Estimates for ideal, clean interfaces

cubic LuRh2(110) on a D88 Ti5Si3(10-11) substrate; ML-estimated r2SCAN+rVV10; work of separation (WoS): 4.6 J m⁻²
P21/m TiS3(001) on I4/mmm Ca4As2O(001); ML-estimated r2SCAN+rVV10; work of separation (WoS): 0.5 J m⁻²